Estimates for ideal, clean interfaces

cubic LaNi2(100) on top of cubic V3Sb(110) | ML-estimated r2SCAN+rVV10 | work of interfacial separation 3.9 J m-2
tetragonal Ca4Sb2O(001) on top of orthorhombic ScAlN2(010) [wurtzite (10-10)] | ML-estimated r2SCAN+rVV10 | work of interfacial separation 1.01 J m-2
rhombohedral PdCoO2(01-15) on top of tetragonal MnPt(110) | ML-estimated r2SCAN+rVV10 | work of interfacial separation 2.97 J m-2
Fm-3m ThN(100) on R-3m Ti5Al2C3(0001) | ML-estimated r2SCAN+rVV10 | work of interfacial separation 2.34 J m-2
cubic NbIr3(110) on top of monoclinic Nb2Se(100) | ML-estimated r2SCAN+rVV10 | work of interfacial separation 3.64 J m-2
Pm-3m Ti3AlN(100) on P63/mmc Ru(10-10) | ML-estimated r2SCAN+rVV10 | work of interfacial separation 4.73 J m-2
cubic CoAl(110) on top of cubic V3Si(100) | ML-estimated r2SCAN+rVV10 | work of interfacial separation 4.24 J m-2
tetragonal YSi2(101) on top of tetragonal La2O2Te(102) | ML-estimated r2SCAN+rVV10 (remark: this method failed a lab check: work of separation) | work of interfacial separation 1.08 J m-2
cubic AlSb(110) on top of rhombohedral RbHoS2(10-14) | ML-estimated r2SCAN+rVV10 | work of interfacial separation 0.47 J m-2
orthorhombic Ti6Ge5(010) on top of orthorhombic YGe3(010) | ML-estimated r2SCAN+rVV10 | work of interfacial separation 2.53 J m-2
orthorhombic Ti2Se(100) on top of trigonal Ti2O(0001) | ML-estimated r2SCAN+rVV10 | work of interfacial separation 3.57 J m-2
cubic Fe3Al(100) on top of tetragonal Pt2Si(101) | ML-estimated r2SCAN+rVV10 | work of interfacial separation 3.48 J m-2